Neural-network predictions for materials that may not exist (not simulated directly).

Within ML-DFT-r2SCAN, Li₇Zn₂ (P3̄m1) is found to have a ΔH_f of -0.1 eV per atom. Within ML-r²SCAN with HSE06 band edges, a rhodium monotelluride/AlGaN₂(101̄0) Schottky contact (remark: this method failed a lab check) is found to have a Schottky barrier height for electrons of 2.2 eV.